The Al_Zn defect in ordered Cd0.875Zn0.125Te [F-43m, no. 216] (under the most favorable growth conditions for the defect) was studied in ML-r²SCAN+rVV10 with HSE06 band edges (remark: further charges may be stable), where its formation energy with Fermi level in mid gap equals -0.16 eV.
Cu6Na2Sn2Te12W3 [I-42m, no. 121] was studied in ML-DFT-r2SCAN, where its bulk modulus equals 27.0 GPa.